{"formula": "junction between Ga0.6875Al0.3125P and Cd0.375Zn0.625S, strained to AlAs0.0625P0.9375 (110)", "xc": "ML-HSE06 + spin-orbit coupling", "remark": "this method failed a lab check", "electron barrier from the first layer into the second [eV]": -0.4}
{"formula": "Sn7ZrO16", "sg": "Immm", "xc": "ML-r²SCAN", "estimated band gap [eV]": 2.1}
{"formula": "monolayer HfSe2 on Sn(101)", "xc": "ML-r2SCAN+rVV10 with HSE06 band edges", "remark": "this method failed a lab check", "electron barrier [eV]": 0.2}
{"formula": "junction between GaSb and Ga0.5625Al0.4375Sb, strained to InP (001)", "xc": "ML-HSE06 + spin-orbit coupling", "remark": "this method failed a lab check", "electron barrier from the first layer into the second [eV]": 0.0}
{"formula": "Mo2Co3Ir3", "sg": "Amm2", "xc": "ML-r²SCAN", "bulk modulus [GPa]": 278}
{"formula": "Ti3Mn2In", "sg": "P4/mmm", "case": "(101) facet", "xc": "ML-r²SCAN", "work function [eV]": 3.9}
{"formula": "Se-As-S-Te glass (35 at.% As, 19 at.% S and 3 at.% Te, balance Se)", "xc": "ML-r2SCAN+D3", "remark": "a learned potential made the glass", "formation energy [eV/atom]": 0.0}
{"formula": "α-Al", "case": "single phosphorus impurity atom", "xc": "ML-r²SCAN", "heat of solution from its element [eV]": 0.7}
{"formula": "CaCu4Ag", "sg": "F-43m", "case": "(311) facet", "xc": "ML-RPBE", "adsorption energy of C by RPBE [eV]": 3.0}
{"formula": "Ge-S-As-Se glass (26 at.% S, 22 at.% As and 18 at.% Se, balance Ge)", "xc": "ML-r2SCAN+rVV10", "remark": "a learned potential made the glass", "formation energy [eV/atom]": -0.1}
{"formula": "Ca3In2P4", "sg": "P21/c", "case": "at 300 K", "xc": "ML-r²SCAN", "isotopically pure lattice thermal conductivity [W/(m K)]": 1.8}
{"formula": "BaLiAg5Bi3As2", "sg": "Cm", "xc": "ML-r2SCAN+rVV10", "estimated band gap [eV]": 0.0}
{"formula": "TmMgGa7Ge3Rh15", "sg": "P-62m", "case": "Ga migration by the interstitial mechanism, path: the easiest", "xc": "ML-r2SCAN on a learned potential's paths", "migration barrier [eV]": 0.8}
{"formula": "Ho3O2", "sg": "P-3m1", "xc": "ML-r²SCAN", "plasma energy in r2SCAN [eV]": 2.8}
{"formula": "Lu4Be3O9", "sg": "P21/c", "case": "T/K = 300", "xc": "ML-r²SCAN", "isotopically pure lattice thermal conductivity [W/(m K)]": 2.8}
{"formula": "TlAgSeO3", "sg": "P-3m1", "xc": "ML-r²SCAN", "estimated band gap [eV]": 2.6}
{"formula": "P4132 Nb3Al2C(110) on R3m GeTe(11-20)", "xc": "ML-r2SCAN+rVV10", "remark": "this method failed a lab check", "work of separation [J/m²]": 2.2}
{"formula": "YO2", "sg": "C2", "xc": "ML-r²SCAN", "formation energy [eV/atom]": -3.2}
{"formula": "monolayer ZrSe3 on CoSi2(111)", "xc": "ML-r2SCAN+rVV10 with HSE06 band edges", "remark": "this method failed a lab check", "electron barrier [eV]": 0.3}
{"formula": "Na2Li(NH2)3", "sg": "P42/m", "xc": "ML-r²SCAN", "electronic permittivity": 2.6}
{"formula": "MgCd3O4", "sg": "P-43m", "case": "H_i", "xc": "an ML model of the study of a defect (r2SCAN, against HSE06's band edges)", "remark": "further charges may be stable", "defect's formation energy in mid-gap, under the growth that favours it [eV]": -0.5}
{"formula": "Ba2SiSe4", "sg": "Pnma", "case": "V_Se", "xc": "ML-DD-RSH-CAM", "remark": "further charges may be stable", "transition level above valence band (+1/0) [eV]": 1.6}
{"formula": "Cs2SnSe4", "sg": "C2/m", "case": "T/K = 300", "xc": "ML-r2SCAN+rVV10", "isotopically pure lattice thermal conductivity [W/(m K)]": 0.5}
{"formula": "Co3Cr2O8", "sg": "Cmce", "xc": "ML-r2SCAN+U", "formation energy [eV/atom]": -1.5}
{"formula": "MgNiRuO4", "sg": "Imma", "xc": "ML-r2SCAN+rVV10", "shear modulus [GPa]": 59}
{"formula": "CdGa4As4Se", "sg": "R3m", "case": "Li on Cd's site, in the growth that favours it most", "xc": "ML-r2SCAN with HSE06 band edges", "remark": "further charges may be stable", "formation energy with Fermi level in mid gap [eV]": 0.2}
{"formula": "Sr7Ta4B4O24", "sg": "R3", "xc": "ML-PBEsol", "formation energy [eV/atom]": -2.9}
{"formula": "TlCa4(BO3)3", "sg": "Pna21", "xc": "ML-r²SCAN", "electronic permittivity": 3.4}
{"formula": "Pd8Zn", "sg": "I4/mmm", "xc": "ML-r²SCAN", "shear modulus [GPa]": 49}
{"formula": "VPd2/Si(110) stack, with segregated Mg", "xc": "ML-r2SCAN with HSE06 band edges", "remark": "this method failed a lab check", "electron barrier [eV]": 0.6}
{"formula": "Ta(110)/α-MoB-structured MoB(110)", "xc": "ML-r2SCAN+rVV10", "remark": "this method failed a lab check", "work of separation [J/m²]": 4.9}
{"formula": "CaPbO2", "sg": "C2/m", "case": "(100) surface", "xc": "ML-r²SCAN", "surface energy [J/m2]": 0.1}